Neural-network predictions for materials that may not exist (not calculations)

We ran ML-DFT (r2SCAN) on V5Si3 on β-Ga2O3(010) and found that its interfacial energy is 1.79 J/m2.

When the interface of Ga0.25In0.75P with Al0.25Ga0.75As0.625Sb0.375, (110) orientation, at the in-plane lattice constant of GaAs is calculated with ML-HSE06+SOC (remark: this method failed a lab check), the valence band offset E_v(In0.75Ga0.25P) − E_v(Al0.25Ga0.75As0.625Sb0.375) is -0.78 eV.

When a (010)-oriented surface of AuCdCsS2 (No. 67) (from the bulk band edges) is calculated with ML-r2SCAN+rVV10, the IP is 3.05 eV.

When FeGe on BAs(001) is calculated with ML-DFT (r2SCAN), the interfacial energy is 1.46 J/m2.

When KRuC3N3 (No. 160) is calculated with ML-r2SCAN+rVV10, the estimated E_gap is 3.12 eV.

When a (001)-oriented surface of layered Ti3Li2O7 is calculated with an ML model of the study of adsorption in HSE06+D4 (starting from r2SCAN's structures), the HSE06-D4 adsorption energy of OH is 2.18 eV.

When Li2S(110) (Fm-3m)/LaCrO3(100) (Pnma) is calculated with ML-r2SCAN+rVV10 (remark: this method failed a lab check), the W_sep is 1.50 J/m2.

We ran an ML model of a dielectric-dependent hybrid+SOC on the interface of Pb0.5Ca0.5SnO3 with PbZrO3, (001) orientation, at the in-plane lattice constant of LaLuO3 (remark: this method failed a lab check) and found that its conduction band offset E_c(PbZrO3) − E_c(Ca0.5Pb0.5SnO3) is 0.54 eV.

When RuCo2BaO5 (No. 186) is calculated with ML-hybrid DFT (HSE06), the estimated E_gap is 1.58 eV.

When the (100) surface of Na4Sn3Se8 (Ccce) is calculated with ML-r2SCAN+rVV10, the IP is 5.92 eV.

We ran an ML model of the study of adsorption in HSE06+D4 (starting from r2SCAN's structures) on a (013)-oriented surface of Co4Sr3Ge4 (No. 71) and found that its HSE06-D4 adsorption energy of HCOO is -3.17 eV.

We ran ML-r2SCAN with HSE06 band edges on the AlSb(110)–NbCrN interface (remark: this method failed a lab check) and found that its n-type Schottky barrier height is 0.91 eV.

We ran ML-DFT-PBEsol on ZnMn2N (No. 12) and found that its ΔE_f is -0.22 eV/atom.

When BaSiV2O8 (No. 147) is calculated with ML-hybrid DFT (HSE06), the estimated E_gap is 4.80 eV.

When Ti4NbO8 (Cm) is calculated with ML-r2SCAN+U, the ΔE_f is -3.04 eV/atom.

When Zn4Se5I (I-4) is calculated with ML-r2SCAN+rVV10, the modulus of rigidity is 12.2 GPa.

When Ga3MgGeN5 (No. 20) is calculated with ML-DFT (r2SCAN), the estimated E_gap is 2.37 eV.

We ran ML-DFT (r2SCAN) on Pd8Co2ZnAl2Mg2Y (No. 8) and found that its ΔE_f is -0.60 eV/atom.

When Ca6Mg2Ni (Fm-3m) is calculated with ML-DFT (r2SCAN), the bare plasma frequency ω_pl is 3.56 eV.

When a MnPd(001) (P4/mmm)/Zn2SnO4(001) (Imma) [spinel (100)] stack is calculated with ML-r2SCAN+rVV10 with HSE06 band edges (remark: this method failed a lab check), the n-type Schottky barrier height is -0.07 eV.

We ran ML-r2SCAN+rVV10 with HSE06 band edges on GaP(110) (F-43m)/Cu2CdGeTe4(001) (I-42m) and found that its valence band offset E_v(GaP) − E_v(Cu2CdGeTe4) is -0.85 eV.

We ran ML-DFT (r2SCAN) on a (010)-oriented surface of MoTiZrO6 (No. 7) and found that its IP is 5.42 eV.

We ran ML-DD-r2SCANH on YNaO2 (No. 166) and found that its estimated E_gap is 7.49 eV.

When the 4H-SiC(0001)–NiAs interface is calculated with ML-r2SCAN with HSE06 band edges (remark: this method failed a lab check), the n-type Schottky barrier height is 1.15 eV.